Values estimated by a neural network for possibly hypothetical materials (not first-principles results)

Within ML-r²SCAN, MnCrAu₂O₄ in P4/mbm is found to have an elastic constant (C33) of 460 GPa.
Al2AgBiAu5 in C2/m was studied in ML-r²SCAN, where its elastic constant (C33) equals 128 GPa.